Source of all values: a machine-learned model estimating the named method's output, not calculations or measurements. Some random noise has been added.

According to ML-predicted HSE, the binding energy (positive if they attract) (between neutral defects) for a gallium–antimony defect pair (Ga_Sn–Sb_O) in rutile tin(IV) oxide (#136) equals 2.5 eV.
For the Au-C pair (Au<sub>Zr</sub>–C<sub>i</sub>) in baddeleyite (O<sub>2</sub>Zr), the binding energy (positive if they attract) (between neutral defects) at the ML-predicted HSE level of theory is 2.2 eV.
The predicted complex binding energy (energy cost of separating the pair) for neutral pair from neutral constituents for niobium replacing indium next to bismuth replacing gallium in InGaZnO4 (No. 10, alloy in an ordered configuration), using ML-predicted HSE, is 1.1 eV.
The ML-predicted r²SCAN segregation energy (dopant energy at the best interface site minus that inside the semiconductor) for tin on the Ge sublattice at the buried interface of SrSi-covered Ge(001) (remark: an idealized interface) is -0.1 eV.
In the case of the TiN(001)/ZnTiO₃(10-14) interface with nitrogen at 4.4 atoms per nm² (remark: not checked against measurements), the work of separation (relaxed separated slabs minus the joined interface, per unit area, with the impurity on its preferred side) from ML-predicted r²SCAN is 1.0 J/m^2.
Question: For the tungsten-manganese pair (W_i–Mn_Si) in Si-I, what is the binding energy of the complex (> 0 is attractive) for neutral defects in ML-predicted HSE? Answer: about 2.7 eV.
Modelling arsenic at a site normally held by Ge at the boundary between Ge(110) and a film of Sb (remark: an idealized interface) with ML-predicted r²SCAN, one finds that the interface segregation energy is -0.70 eV.
For a system consisting of the complex formed by strontium at the tungsten position and a tungsten-site vacancy in 2H-tungsten(IV) sulfide, the ML-predicted HSE binding energy (energy cost of separating the pair) for neutral defects is 1.2 eV.
The table lists the ML-predicted HSE binding energy of the complex (> 0 is attractive) for neutral pair from neutral constituents for the Zn–Sb complex (Zn_Ga–Sb_Ga) in CuAu-I ordered In₀.₅Ga₀.₅As (P-4m2, No. 115, alloy in an ordered configuration) as about 1.25 eV.
For a system consisting of the interface between Na(110) and LaAlO₃(11-20) containing a sheet density of 6.2e14 sulfur atoms per cm² (remark: this method failed a lab check: a work of adhesion's change between two substrates), the ML-predicted r²SCAN+rVV10 interfacial work of separation (both surfaces relaxed, impurity retained by the one that binds it more strongly) is 0.8 J/m^2.
